Learned estimates of DFT results for possibly hypothetical materials.

ordered CaZr<sub>0.25</sub>Ti<sub>0.75</sub>As (I4<sub>1</sub>/a), (1 0 1) surface / ML-GGA-PBEsol / vacuum work function: 2.9 eV
Si24O47 (P2) / ML-r²SCAN+rVV10 / estimated E<sub>g</sub>: 4.8 eV
Na(110)/SiO<sub>2</sub>(100) (rutile type) / ML-r²SCAN+rVV10 (remark: this method failed a lab check) / interfacial work of separation: 0.3 J m-2
melt-quenched amorphous 95.8GeO<sub>2</sub>-4.2Ta<sub>2</sub>O<sub>5</sub> (mol%) / an ML model of a learned potential / ρ: 3.5 g cm⁻³
RhTe on Ga2AsSb(110) / ML-r²SCAN with HSE06 band edges (remark: this method failed a lab check) / n-type barrier height: 0.2 eV
ScMn<sub>12</sub> (I4/mmm), Sc_Mn + Mn_Sc antisite pair, charge: 0 / ML-r²SCAN / formation energy of a close antisite pair: 0.8 eV
AlAs<sub>0.5625</sub>P<sub>0.4375</sub>/AlAs<sub>0.125</sub>P<sub>0.875</sub> interface on GaAs(001) / ML-HSE06 with spin–orbit coupling (remark: this method failed a lab check) / valence band offset (AlAs<sub>0.5625</sub>P<sub>0.4375</sub> relative to AlAs<sub>0.125</sub>P<sub>0.875</sub>): 0.1 eV
Ba<sub>2</sub>ScGaO<sub>5</sub> (P6<sub>3</sub>/mmc), migration of the Ba interstitial, ion charge: 2, path: the easiest / ML-r²SCAN on a learned potential's paths / barrier height for migration: 0.6 eV
Zr<sub>7</sub>Ti<sub>3</sub>B<sub>8</sub>N<sub>7</sub> (P-3m1) / ML-r²SCAN / ρ(300 K): 25 uOhm cm
Ga<sub>2</sub>AsP(100) [zincblende (110)] with a HfGeTe<sub>4</sub>(010) overlayer / ML-r²SCAN+rVV10 with HSE06 band edges / valence band offset (HfGeTe<sub>4</sub> relative to Ga<sub>2</sub>AsP): 0.3 eV
PdGa<sub>3</sub> (I4/mmm), neutral point defect V<sub>Ga</sub>, at the Ga-rich extreme / ML-r²SCAN / energy of formation: 0.1 eV
KAuO<sub>2</sub>(001) with a tetragonal GeO<sub>2</sub>(100) overlayer / ML-r²SCAN+rVV10 with HSE06 band edges / valence band offset (GeO<sub>2</sub> relative to KAuO<sub>2</sub>): -3.1 eV
NaMgIrH<sub>6</sub> (R-3m), point defect Te<sub>Mg</sub>, defect formation energy minimized over growth conditions / ML-r²SCAN with HSE06 band edges (remark: further charges may be stable) / formation energy (E<sub>F</sub> = E<sub>g</sub>/2): 3.1 eV
Li<sub>2</sub>MgSnS<sub>4</sub> (Pmn2<sub>1</sub>) / ML-r²SCAN / isotopically pure average lattice thermal conductivity at 300 K (r2SCAN, BTE): 8 W m⁻¹ K⁻¹
Y<sub>3</sub>TaO<sub>7</sub>(100) with a CaF<sub>2</sub>(111) overlayer / ML-r²SCAN+rVV10 with HSE06 band edges / valence band offset (CaF<sub>2</sub> relative to Y<sub>3</sub>TaO<sub>7</sub>): -3.4 eV
Ca<sub>2</sub>ZnSbP (P2<sub>1</sub>/m), (1 0 -1) surface / ML-r²SCAN+rVV10 / ionization potential: 3.9 eV